Surrogate-model predictions

Compound & Theory & Remark & Work of separation W$_{sep}$ [J m-2] \\
\hline
NiO (100)/MgGeO$_3$ (110) interface & estimated r²SCAN+rVV10 & - & 1.01 \\
Mo (110)/hexagonal CuAlO$_2$ (10$\bar{1}$0) interface & estimated r²SCAN+rVV10 & this method failed a lab check: work of separation & 1.88 \\
Fm-3m TbAs(100) on Pbca ZnAs(010) & estimated r²SCAN+rVV10 & this method failed a lab check: work of separation & 0.87 \\
LaRu$_2$ (111)/SnO$_2$ (110) interface & estimated r²SCAN+rVV10 & this method failed a lab check: work of separation & 2.36 \\
I4/mcm Nb5Ge3(110) on Fm-3m LaH2(110) & estimated r²SCAN+rVV10 & - & 1.82 \\
SrZn$_2$As$_2$ (0001)/CdSnAs$_2$ (110) interface & estimated r²SCAN+rVV10 & - & 0.64 \\
MgTe$_2$O$_5$ (010)/CaMg$_2$Bi$_2$ (10$\bar{1}$1) interface & estimated r²SCAN+rVV10 & - & 0.77 \\
TiRe (100)/PrBr$_3$ (11$\bar{2}$0) interface & estimated r²SCAN+rVV10 & this method failed a lab check: work of separation & 0.93 \\
P63/mmc LaSeF(10-12) on Pm-3m Ca3PN(110) & estimated r²SCAN+rVV10 & - & 1.36 \\
P6/mmm TaB2(10-11) on Fm-3m Li3Sb(110) & estimated r²SCAN+rVV10 & this method failed a lab check: work of separation & 1.41 \\
Pm-3n Nb3Ge(100) on Pm-3m VRh3(110) & estimated r²SCAN+rVV10 & - & 5.41 \\
interface between CoAl (110) and α-silicon nitride-type Si$_3$N$_4$ (10$\bar{1}$0) & estimated r²SCAN+rVV10 & this method failed its lab check & 2.56 \\
P-6m2 WC(10-10) on Fm-3m Rb2S(111) & estimated r²SCAN+rVV10 & this method failed a lab check: work of separation & 0.66 \\
Co(0001) on Ti2N(111) (anti-rutile structure) & estimated r²SCAN+rVV10 & this method has passed no lab check, and failed one on pairs that react & 3.65 \\
Fm-3m LiF(100) on Fm-3m MgS(100) & estimated r²SCAN+rVV10 & - & 0.36 \\
Ag$_2$F (10$\bar{1}$0)/orthorhombic CsPbBr$_3$ (010) interface & estimated r²SCAN+rVV10 & this method failed a lab check: work of separation & 0.88 \\
I41/a SrMoO4(001) on R-3c NdAlO3(01-12) & estimated r²SCAN+rVV10 & - & 1.37 \\
hexagonal Co (10$\bar{1}$1)/RuTe$_2$ (100) interface & estimated r²SCAN+rVV10 & this method failed a lab check: work of separation & 1.92 \\
Ni$_3$C (11$\bar{2}$3)/Pa (110) interface & estimated r²SCAN+rVV10 & - & 4.45 \\
Fe (100)/V$_3$Sb (111) interface & estimated r²SCAN+rVV10 & - & 4.51 \\
Bi$_2$Ir$_2$O$_7$ (111)/hexagonal Si$_3$N$_4$ (0001) interface & estimated r²SCAN+rVV10 & this method failed a lab check: work of separation & 3.39 \\
t-HfO$_2$ (101)/SrY$_2$O$_4$ (001) interface & estimated r²SCAN+rVV10 & - & 1.82 \\
KLaS$_2$ (0001)/cubic CdSe (111)A interface & estimated r²SCAN+rVV10 & - & 0.47 \\
Nb$_3$S$_4$ (10$\bar{1}$0)/Sr$_2$Nb$_2$O$_7$ (010) interface & estimated r²SCAN+rVV10 & this method failed a lab check: work of separation & 1.17 \\
P-43m Cu3VSe4(110) on Pm-3m ScF3(110) & estimated r²SCAN+rVV10 & - & 0.54 \\
ScAl$_3$ (100)/HfSiO$_4$ (110) interface & estimated r²SCAN+rVV10 & this method failed a lab check: work of separation & 1.18 \\
Nb$_5$N$_6$ (10$\bar{1}$2)/CaSb$_2$O$_6$ (10$\bar{1}$1) interface & estimated r²SCAN+rVV10 & this method failed a lab check: work of separation & 2.49 \\
TaB (001)/ScB$_2$ (10$\bar{1}$1) interface & estimated r²SCAN+rVV10 & - & 6.67 \\
HfGe$_2$ (010)/Ba$_2$SnO$_4$ (001) interface & estimated r²SCAN+rVV10 & this method failed a lab check: work of separation & 0.79 \\
RuO$_2$ (100)/Bi (0001) interface & estimated r²SCAN+rVV10 & - & 0.64 \\
Ti$_2$GaN (0001)/CuAl$_2$ (211) interface & estimated r²SCAN+rVV10 & - & 4.11 \\
Pnma IrGe(101) on Fm-3m CaO(100) & estimated r²SCAN+rVV10 & this method failed a lab check: work of separation & 0.95 \\